Machine-learning estimates (not calculations):

Crystal, Space group, Method, Spin polarization ratio at the Fermi energy (absolute value) [%]
MgCoGe2Be2, No. 157, ML-r²SCAN, 1.4
Ni2MnAl, No. 139, ML-r2SCAN+rVV10, 22.9
TiFe3Co, No. 119, ML-r²SCAN, 24.8
AgCuZrTe3, No. 12, ML-r2SCAN+rVV10, 2.4